ML-hybrid DFT (HSE06) gives ThZr2O6 in C2/m an electronic part of the relative permittivity (ε_el) of 3.9.
ML-DFT (r2SCAN) gives C2H12Br4HgN6 in C2/c a shear modulus G of 5 GPa.